Machine-learning estimates for possibly hypothetical materials:

With ML-r²SCAN, we obtain for the a-SiO2/a-HfO2 heterostructure with a ternary oxide interlayer of 50 cation% Mo and 50 cation% Pm (remark: a learned potential made the glass; this method failed a lab check; the HfO2 is largely crystalline) a threshold shift of -0.35 V. With ML-r²SCAN, we obtain for amorphous SiO2/HfO2 with an oxide layer of 75% Tb and 25% Nb (remark: a learned potential made the glass; this method failed a lab check; the HfO2 is largely crystalline) a threshold shift of -0.29 V. With ML-r²SCAN, we obtain for amorphous SiO2/HfO2 with an oxide layer of 75% P and 25% Pa (remark: a learned potential made the glass; this method failed a lab check; the HfO2 is largely crystalline) a threshold shift of -0.56 V. With ML-r²SCAN, we obtain for amorphous SiO2/HfO2 with an oxide layer of 75% Ta and 25% P (remark: a learned potential made the glass; this method failed a lab check; the HfO2 is largely crystalline) a threshold shift of -0.31 V. With ML-r²SCAN, we obtain for the a-SiO2/a-HfO2 heterostructure with a ternary oxide interlayer of 50 cation% V and 50 cation% W (remark: a learned potential made the glass; this method failed a lab check; the HfO2 is largely crystalline) a threshold shift of -0.22 V. Calculations on a-SiO2/ZrO_x/a-HfO2 (3.6×10¹⁴ Zr atoms/cm² in the interlayer) with ML-r²SCAN (remark: a learned potential made the glass; this method failed a lab check; the HfO2 is largely crystalline) yield a threshold shift of -0.09 V. With ML-r²SCAN, we obtain for the a-SiO2/a-HfO2 heterostructure with a ternary oxide interlayer of 75 cation% Po and 25 cation% Ga (remark: a learned potential made the glass; this method failed a lab check; the HfO2 is largely crystalline) a threshold shift of -0.72 V. Calculations on the a-SiO2/a-HfO2 heterostructure with a ternary oxide interlayer of 50 cation% Sr and 50 cation% Ti with ML-r²SCAN (remark: a learned potential made the glass; this method failed a lab check; the HfO2 is largely crystalline) yield a threshold shift of -0.63 V. Calculations on the a-SiO2/a-HfO2 heterostructure with a ternary oxide interlayer of 75 cation% Ca and 25 cation% Ho with ML-r²SCAN (remark: a learned potential made the glass; this method failed a lab check; the HfO2 is largely crystalline) yield a threshold shift of -0.76 V. With ML-r²SCAN, we obtain for amorphous SiO2/HfO2 with an oxide layer of 75% Zr and 25% Nd (remark: a learned potential made the glass; this method failed a lab check; the HfO2 is largely crystalline) a threshold shift of -0.22 V. Calculations on the a-SiO2/a-HfO2 heterostructure with a ternary oxide interlayer of 75 cation% Ho and 25 cation% Al with ML-r²SCAN (remark: a learned potential made the glass; this method failed a lab check; the HfO2 is largely crystalline) yield a threshold shift of -0.26 V. With ML-r²SCAN, we obtain for amorphous SiO2/HfO2 with an oxide layer of W, at 10.9×10¹⁴ cations/cm² (remark: a learned potential made the glass; this method failed a lab check; the HfO2 is largely crystalline) a threshold shift of -0.22 V. With ML-r²SCAN, we obtain for the a-SiO2/a-HfO2 heterostructure with a ternary oxide interlayer of 50 cation% Nb and 50 cation% Pr (remark: a learned potential made the glass; this method failed a lab check; the HfO2 is largely crystalline) a threshold shift of -0.34 V. Calculations on the a-SiO2/a-HfO2 heterostructure with a ternary oxide interlayer of 75 cation% Sm and 25 cation% U with ML-r²SCAN (remark: a learned potential made the glass; this method failed a lab check; the HfO2 is largely crystalline) yield a threshold shift of -0.33 V. With ML-r²SCAN, we obtain for the a-SiO2/a-HfO2 heterostructure with a ternary oxide interlayer of 75 cation% Al and 25 cation% Tc (remark: a learned potential made the glass; this method failed a lab check; the HfO2 is largely crystalline) a threshold shift of 0.04 V. With ML-r²SCAN, we obtain for the a-SiO2/a-HfO2 heterostructure with a ternary oxide interlayer of 75 cation% Y and 25 cation% V (remark: a learned potential made the glass; this method failed a lab check; the HfO2 is largely crystalline) a threshold shift of -0.31 V. With ML-r²SCAN, we obtain for the a-SiO2/a-HfO2 heterostructure with a ternary oxide interlayer of 75 cation% Th and 25 cation% Ba (remark: a learned potential made the glass; this method failed a lab check; the HfO2 is largely crystalline) a threshold shift of -0.71 V. With ML-r²SCAN, we obtain for a stack with Sc oxide between amorphous SiO2 and amorphous HfO2 (remark: a learned potential made the glass; this method failed a lab check; the HfO2 is largely crystalline) a threshold shift of -0.12 V. Calculations on amorphous SiO2/HfO2 with an oxide layer of 75% Sn and 25% Pa with ML-r²SCAN (remark: a learned potential made the glass; this method failed a lab check; the HfO2 is largely crystalline) yield a threshold shift of -0.08 V. Calculations on the a-SiO2/a-HfO2 heterostructure with a ternary oxide interlayer of 75 cation% Mg and 25 cation% Ho with ML-r²SCAN (remark: a learned potential made the glass; this method failed a lab check; the HfO2 is largely crystalline) yield a threshold shift of -0.34 V. Calculations on the a-SiO2/a-HfO2 heterostructure with a ternary oxide interlayer of 50 cation% Be and 50 cation% In with ML-r²SCAN (remark: a learned potential made the glass; this method failed a lab check; the HfO2 is largely crystalline) yield a threshold shift of -0.04 V. With ML-r²SCAN, we obtain for the a-SiO2/a-HfO2 heterostructure with a ternary oxide interlayer of 50 cation% Ge and 50 cation% Tl (remark: a learned potential made the glass; this method failed a lab check; the HfO2 is largely crystalline) a threshold shift of -0.81 V. With ML-r²SCAN, we obtain for the a-SiO2/a-HfO2 interface with Dy–Cs oxide interlayer (cation ratio 50:50, total cation dose 3.6×10¹⁴ cm⁻²) (remark: a learned potential made the glass; this method failed a lab check; the HfO2 is largely crystalline) a threshold shift of -1.16 V. Calculations on the a-SiO2/a-HfO2 heterostructure with a ternary oxide interlayer of 75 cation% V and 25 cation% Te with ML-r²SCAN (remark: a learned potential made the glass; this method failed a lab check; the HfO2 is largely crystalline) yield a threshold shift of -0.47 V. With ML-r²SCAN, we obtain for the a-SiO2/a-HfO2 heterostructure with a ternary oxide interlayer of 75 cation% Ti and 25 cation% B (remark: a learned potential made the glass; this method failed a lab check; the HfO2 is largely crystalline) a threshold shift of -0.10 V. With ML-r²SCAN, we obtain for amorphous SiO2/HfO2 with an oxide layer of 50% Ca and 50% Ti (remark: a learned potential made the glass; this method failed a lab check; the HfO2 is largely crystalline) a threshold shift of -0.44 V. Calculations on the a-SiO2/a-HfO2 heterostructure with a ternary oxide interlayer of 75 cation% P and 25 cation% Lu with ML-r²SCAN (remark: a learned potential made the glass; this method failed a lab check; the HfO2 is largely crystalline) yield a threshold shift of -0.38 V. Calculations on the a-SiO2/a-HfO2 interface with Ga–Sn oxide interlayer (cation ratio 50:50, total cation dose 3.6×10¹⁴ cm⁻²) with ML-r²SCAN (remark: a learned potential made the glass; this method failed a lab check; the HfO2 is largely crystalline) yield a threshold shift of 0.04 V. With ML-r²SCAN, we obtain for the a-SiO2/a-HfO2 heterostructure with a ternary oxide interlayer of 75 cation% In and 25 cation% Ba (remark: a learned potential made the glass; this method failed a lab check; the HfO2 is largely crystalline) a threshold shift of -0.60 V. With ML-r²SCAN, we obtain for amorphous SiO2/HfO2 with an oxide layer of In (remark: a learned potential made the glass; this method failed a lab check; the HfO2 is largely crystalline) a threshold shift of -0.17 V. Calculations on amorphous SiO2/HfO2 with an oxide layer of 75% Sn and 25% B with ML-r²SCAN (remark: a learned potential made the glass; this method failed a lab check; the HfO2 is largely crystalline) yield a threshold shift of -0.04 V. Calculations on the a-SiO2/a-HfO2 heterostructure with a ternary oxide interlayer of 75 cation% Ga and 25 cation% Be with ML-r²SCAN (remark: a learned potential made the glass; this method failed a lab check; the HfO2 is largely crystalline) yield a threshold shift of 0.13 V.